Estimates, from a fitted model

For each compound: ML-estimated volume per atom [Å³]; ML-estimated formation enthalpy per atom [eV per atom]; ML-estimated bulk modulus [GPa]; ML-estimated Debye temperature θ_D [kelvin]; ML-estimated shear modulus [GPa]
Y₂SO₆ | 11.98 -3.06 127 460 51
CuSbIr₂O₈ | 10.83 -1.01 243 440 79
DyBCo₃ | 12.35 -0.38 167 400 80
BaAl₂Se₄ | 28.5 -1.56 31.9 230 18.7
Br₃CuFe₂Na₂O₂ | 19.86 -1.32 30.1 210 14.0
Ni₁₃Si₅ | 10.94 -0.47 203 460 74
Tb₂MgRuO₆ | 11.57 -2.94 165 450 71
Na2SrH26C16O3F12 | 9.81 -0.90 13.0 280 6.1
K3RuI6 | 40.1 -1.04 12.1 110 5.1
Fe₀.₉₂Mn₀.₀₈Rh | 13.44 -0.19 200 360 72
LiMg₂H₇Ni | 8.39 -0.25 47.2 580 36.2
Mn₂B₂C₁₀Cl₂O₁₁ | 16.19 -1.04 33.9 300 11.5
Ba₄SbPO | 33.4 -1.66 38.8 190 21.5
SiPd₃.₉₂Ni₀.₀₈ | 14.26 -0.48 179 280 56
LiAl₃Se₄HgBr₂₂ | 32.9 -0.75 10.2 120 4.98
CsAlF3 | 17.54 -3.18 38.5 270 20.6
InAs₀.₁₉P₀.₈₁ | 25.8 -0.35 66 290 32.7
NaFePt₂F₁₁ | 13.31 -1.95 31.5 240 16.7
Li₈NbAuO₈ | 9.53 -2.12 88 510 52
Ba₆Ir₂ON₆ | 21.4 -0.91 61 220 26.8
TbIn₄Rh | 22.0 -0.56 82 240 41.2
MnCu₅ | 12.44 0.01 124 330 49.2
CuC₆IBr₃O₂ | 21.1 -0.13 10.9 160 6.0
BaGe2SrO6 | 15.36 -2.63 77 380 41.0
C4SeBr2N2O4 | 18.22 -0.26 9.0 180 5.5
TbGaCu | 19.01 -0.54 85 310 48.2
Er₂CuB₃.₆Al₀.₄O₁₀ | 9.83 -2.95 155 550 72
CH4FeClO6 | 10.96 -1.14 37.3 350 16.2
BaSr3V2Sb4O19 | 14.42 -2.39 77 370 38.9
Ca₃CdPtO₆ | 12.79 -2.29 134 410 57
CuSe₃Cl | 24.3 -0.25 21.9 180 11.2
HfMgPd | 18.83 -0.58 108 230 31.3